Estimated by a model fitted to DFT

crystal & space group & system & method & remark & result \\
\hline
α-Al$_{2}$O$_{3}$ & R$\bar{3}$c & substitutional N impurity at the O site neighboring a substitutional Be impurity at the Al site & ML-HSE06 & - & binding energy of the complex for Fermi energy at mid-gap (positive = bound) -0.74 eV \\
wurtzite AlN & - & Na interstitial neighboring a substitutional I impurity at the N site & ML-HSE06 & shallow levels aren't counted & (−1/+1) transition level above the valence band 5.31 eV \\
3C-SiC & - & substitutional Te impurity at the C site neighboring a substitutional Sn impurity at the Si site & surrogate HSE06 & - & binding energy of the complex for (Sn$_{\mathrm{Si}}$-Te$_{\mathrm{C}}$) (q = +2) formed from Sn$_{\mathrm{Si}}$ (q = 0) + Te$_{\mathrm{C}}$ (q = +2) (positive = bound) -0.38 eV \\
zinc-blende GaSb & - & B–vacancy pair moving on the Ga sublattice, q = -1 & ML-HSE06 & - & migration barrier 2.11 eV \\
2H-WSe$_{2}$ & - & Li interstitial neighboring the H interstitial & surrogate HSE06 & - & binding energy of the complex for (H$_{\mathrm{i}}$-Li$_{\mathrm{i}}$) (q = +1) formed from H$_{\mathrm{i}}$ (q = 0) + Li$_{\mathrm{i}}$ (q = +1) (positive = bound) 0 eV \\
InGaZnO4 & P2/m & O on In's site next to interstitial Na, an ordered alloy & ML-HSE06 & shallow levels aren't counted & (0/+1) donor level above the valence band 1.81 eV \\
cuprite (Cu$_{2}$O) & - & substitutional Ti impurity at the Cu site neighboring a substitutional I impurity at the O site & ML-predicted HSE06 & - & binding energy of the complex for neutral defects (positive = bound) 1.53 eV \\
β-Ga$_{2}$O$_{3}$ & C2/m & C interstitial neighboring a substitutional Fe impurity at the Ga site & surrogate HSE06 & shallow levels aren't counted & (+1/+2) double donor level above the valence band 2.1 eV \\
beta-Si3N4 & P63/m & Re on Si's site next to Sb on Si's site & estimated HSE06 & - & binding energy of the complex for Fermi energy at the valence band edge (positive = bound) -1.09 eV \\
HfO2 & Pca21 & Ni migration by the vacancy mechanism, polar orthorhombic, on Hf's site, paired with a vacancy of Hf, charge -2 & ML-r²SCAN & - & migration barrier 2.84 eV \\
diamond cubic Si & Fd$\bar{3}$m & vanadium interstitial neighboring the Be interstitial & surrogate HSE06 & - & binding energy of the complex for neutral defects (positive = bound) 1.11 eV \\
2H-WS$_{2}$ & - & Fe interstitial neighboring a substitutional Se impurity at the S site & ML-HSE06 & - & binding energy of the complex for (Se$_{\mathrm{S}}$-Fe$_{\mathrm{i}}$) (q = +2) formed from Se$_{\mathrm{S}}$ (q = 0) + Fe$_{\mathrm{i}}$ (q = +2) (positive = bound) -0.04 eV \\